Estimates for ideal, clean interfaces

compound, functional, remark, result
Tl(0001) bonded to Hf-terminated HfB2(0001), ML-predicted r2SCAN+rVV10, "this method has passed no lab check, and failed one on pairs that react", separation work 2.36 J/m2
Fm-3m ThSe(100) on I4/mcm Hf2Si(001), ML-predicted r2SCAN+rVV10, -, ideal work of separation (W_sep) 2.18 J/m2
TaN(100) [Fm-3m] on top of ThOTe(001) [P4/nmm], ML-predicted r2SCAN+rVV10, this method failed a lab check: work of separation, ideal work of separation (W_sep) 0.78 J/m2
Ni3C(11-23) [R-3c] on top of TmTl(110) [Pm-3m], ML-predicted r2SCAN+rVV10, -, ideal work of separation (W_sep) 3.35 J/m2
Ba3GeO(010) [Pnma] on top of Ag2BaSnSe4(001) [I222], ML-predicted r2SCAN+rVV10, -, ideal work of separation (W_sep) 1.29 J/m2
C2/m NbTe2(10-1) on Pm-3m LaCd(111), ML-predicted r2SCAN+rVV10, -, ideal work of separation (W_sep) 1.62 J/m2
Ta(110) bonded to rock salt-type TaN(110), ML-predicted r2SCAN+rVV10, "this method has passed no lab check, and failed one on pairs that react", separation work 4.33 J/m2
Ir(111) [Fm-3m] on top of SnSe(100) [Pnma], ML-predicted r2SCAN+rVV10, this method failed a lab check: work of separation, ideal work of separation (W_sep) 1.75 J/m2
Ta2Ni(211) [I4/mcm] on top of PtTe(0001) [R-3m], ML-predicted r2SCAN+rVV10, -, ideal work of separation (W_sep) 2.29 J/m2
Na(110) bonded to Pt-terminated PtCoO2(0001), ML-predicted r2SCAN+rVV10, "this method has passed no lab check, and failed one on pairs that react", separation work 2.32 J/m2
ZrTe(10-11) [P-6m2] on top of Pd5B2(100) [C2/c], ML-predicted r2SCAN+rVV10, -, ideal work of separation (W_sep) 3.03 J/m2
FeAl6(001) [Cmcm] on top of Cr3Si(111) [Pm-3n], ML-predicted r2SCAN+rVV10, -, ideal work of separation (W_sep) 4.1 J/m2
Th(110) [Fm-3m] on top of GdNbO4(010) [C2/c], ML-predicted r2SCAN+rVV10, this method failed a lab check: work of separation, ideal work of separation (W_sep) 1.54 J/m2
Ag2SiS3(10-1) [P21/c] on top of BN(0001) [P63/mmc], ML-predicted r2SCAN+rVV10, -, ideal work of separation (W_sep) 0.24 J/m2
Bi2O2Se(112) [I4/mmm] on top of CaBr2(010) [Pnnm], ML-predicted r2SCAN+rVV10, -, ideal work of separation (W_sep) 0.58 J/m2
Nb(110) [Im-3m] on top of BeF2(10-10) [P3121], ML-predicted r2SCAN+rVV10, this method failed a lab check: work of separation, ideal work of separation (W_sep) 0.95 J/m2
Ni3C(01-12) [R-3c] on top of Mg4Nb2O9(0001) [P-3c1], ML-predicted r2SCAN+rVV10, this method failed a lab check: work of separation, ideal work of separation (W_sep) 1.92 J/m2
Im-3m Li(100) on Cmcm Al2TiO5(010), ML-predicted r2SCAN+rVV10, this method failed a lab check: work of separation, ideal work of separation (W_sep) 1.54 J/m2
HfSi2(021) [Cmcm] on top of Hf5Ge3(10-10) [P63/mcm], ML-predicted r2SCAN+rVV10, -, ideal work of separation (W_sep) 3.46 J/m2
Bi4Se3(0001) [R-3m] on top of CaI2(0001) [P-3m1], ML-predicted r2SCAN+rVV10, this method failed a lab check: work of separation, ideal work of separation (W_sep) 0.24 J/m2
La(111) bonded to Pd2Si(10−11), ML-predicted r2SCAN+rVV10, "this method has passed no lab check, and failed one on pairs that react", separation work 3.03 J/m2
CoGa3(100) [P42/mnm] on top of Ti2C(100) [Fd-3m], ML-predicted r2SCAN+rVV10, -, ideal work of separation (W_sep) 3.18 J/m2
Si(100) [Fd-3m] on top of Rb2PtC2(10-10) [P-3m1], ML-predicted r2SCAN+rVV10, -, ideal work of separation (W_sep) 0.94 J/m2
BaSrTi2O6(110) [I4mm] [perovskite (100)] on top of In4Se3(010) [Pnnm], ML-predicted r2SCAN+rVV10, -, ideal work of separation (W_sep) 0.39 J/m2